Machine-learning estimates, not calculations

When R-3m RbDyS2(10-11) on Pnma LaAsTe(001) is calculated with ML-r2SCAN+rVV10, the work of separation is 0.87 J/m².
We ran ML-r2SCAN+rVV10 on Y(0001) on Ta2Si(101) (CuAl2 structure) (remark: this method has passed no lab check, and failed one on pairs that react) and found that its work of separation is 3.25 J/m².